Surrogate-model predictions for real and hypothetical materials (not calculations):

ML-r²SCAN+rVV10 predicts that Ba5Se4Te (space group Immm) has a C33 of 68 GPa. ML-DFT (r2SCAN) predicts that Ta5Au2 (space group I4/mmm) has a C33 of 270 GPa. ML-DFT (r2SCAN) predicts that Ca3Ti6Sn3Pd8Rh4 (space group P3) has a C33 of 165 GPa. ML-DFT (r2SCAN) predicts that YNi5B2 (yttrium nickel boride) (space group Immm) has a C33 of 297 GPa. ML-DFT (r2SCAN) gives Ca5Sm2Rh (space group Cmcm) a C33 of 39 GPa. ML-DFT (r2SCAN) predicts that Sc3Ni2RuGe3 (scandium nickel ruthenium germanide) (space group P-62m) has a C33 of 189 GPa. ML-DFT (r2SCAN) predicts that the Y-Pt-Sn compound Y4Pt3Sn (space group Pmm2) has a C33 of 140 GPa. ML-r²SCAN+rVV10 gives H17C16SN5 (space group C2) a C33 of 21 GPa.